{"compound": "Ag2BaF8", "space_group": "I-4, No. 82", "method": "ML-r2SCAN shifted to the HSE06 gap", "absorption coefficient at 589 nm from direct transitions [per μm]": 0.0}
{"compound": "ZnCs3F5", "space_group": "I4/mcm, No. 140", "method": "ML-r2SCAN shifted to the HSE06 gap", "absorption coefficient at 589 nm from direct transitions [per μm]": 0.0}
{"compound": "Hg3CaF8", "space_group": "Pm-3m, No. 221", "method": "ML-r2SCAN shifted to the HSE06 gap", "absorption coefficient at 589 nm from direct transitions [per μm]": 0.0}
{"compound": "GaAc2N3", "space_group": "C2/c, No. 15", "method": "ML-r2SCAN+rVV10 shifted to the HSE06 gap", "absorption coefficient at 589 nm from direct transitions [per μm]": 0.0}
{"compound": "SnCr2CdSe6", "space_group": "R3, No. 146", "method": "ML-r2SCAN shifted to the HSE06 gap", "absorption coefficient at 589 nm from direct transitions [per μm]": 24.1}
{"compound": "Nb2PbCs2O7", "space_group": "Imm2, No. 44", "method": "ML-r2SCAN shifted to the HSE06 gap", "absorption coefficient at 589 nm from direct transitions [per μm]": 0.0}
{"compound": "GdTlFr2F6", "space_group": "Fm-3m, No. 225", "method": "ML-r2SCAN shifted to the HSE06 gap", "absorption coefficient at 589 nm from direct transitions [per μm]": 0.0}
{"compound": "V2CoO6", "space_group": "C2/m, No. 12", "method": "ML-r2SCAN shifted to the HSE06 gap", "absorption coefficient at 589 nm from direct transitions [per μm]": 0.0}
{"compound": "Sb2O13S4", "space_group": "Pc, No. 7", "method": "ML-r2SCAN shifted to the HSE06 gap", "absorption coefficient at 589 nm from direct transitions [per μm]": 0.0}
{"compound": "I3Sb5Si4", "space_group": "I-4m2", "method": "ML-r2SCAN shifted to the HSE06 gap", "absorption coefficient at 589 nm from direct transitions [per μm]": 7.6}
{"compound": "LiNaP2O6", "space_group": "C2/c, No. 15", "method": "ML-r2SCAN shifted to the HSE06 gap", "absorption coefficient at 589 nm from direct transitions [per μm]": 0.0}
{"compound": "Mg4TbO10B3", "space_group": "Cm, No. 8", "method": "ML-r2SCAN shifted to the HSE06 gap", "absorption coefficient at 589 nm from direct transitions [per μm]": 0.0}
{"compound": "Th2H2SeS2", "space_group": "R-3m, No. 166", "method": "ML-r2SCAN+rVV10 shifted to the HSE06 gap", "absorption coefficient at 589 nm from direct transitions [per μm]": 0.0}
{"compound": "Cu2La2O2TeGe", "space_group": "P4mm, No. 99", "method": "ML-r2SCAN shifted to the HSE06 gap", "absorption coefficient at 589 nm from direct transitions [per μm]": 9.7}
{"compound": "Pb3P2Te6", "space_group": "R-3m, No. 166", "method": "ML-r2SCAN+rVV10 shifted to the HSE06 gap", "absorption coefficient at 589 nm from direct transitions [per μm]": 72.4}
{"compound": "KAuZnCl5", "space_group": "P3m1", "method": "ML-r2SCAN+rVV10 shifted to the HSE06 gap", "absorption coefficient at 589 nm from direct transitions [per μm]": 8.8}
{"compound": "CoNi2F6", "space_group": "C2/c", "method": "ML-r2SCAN+U shifted to the HSE06 gap", "absorption coefficient at 589 nm from direct transitions [per μm]": 0.0}
{"compound": "Cs4K6RbNaI12", "space_group": "C2/m", "method": "ML-r2SCAN shifted to the HSE06 gap + SOC", "absorption coefficient at 589 nm from direct transitions [per μm]": 0.0}
{"compound": "ScTa7Ni2O21", "space_group": "I-42d", "method": "ML-r2SCAN shifted to the HSE06 gap", "absorption coefficient at 589 nm from direct transitions [per μm]": 0.0}
{"compound": "Ir4Zn2Al2S11", "space_group": "Pnma, No. 62", "method": "ML-r2SCAN shifted to the HSE06 gap", "absorption coefficient at 589 nm from direct transitions [per μm]": 0.1}
{"compound": "HfU3Rb2O12", "space_group": "R-3m, No. 166", "method": "ML-r2SCAN shifted to the HSE06 gap", "absorption coefficient at 589 nm from direct transitions [per μm]": 0.0}
{"compound": "LuNaK2P2", "space_group": "Ibam, No. 72", "method": "ML-r2SCAN+rVV10 shifted to the HSE06 gap", "absorption coefficient at 589 nm from direct transitions [per μm]": 0.0}
{"compound": "H6C3F", "space_group": "P-1, No. 2", "method": "ML-r2SCAN+rVV10 shifted to the HSE06 gap", "absorption coefficient at 589 nm from direct transitions [per μm]": 0.0}
{"compound": "Re3Mg3B3SeO19", "space_group": "P-1, No. 2", "method": "ML-r2SCAN shifted to the HSE06 gap", "absorption coefficient at 589 nm from direct transitions [per μm]": 0.0}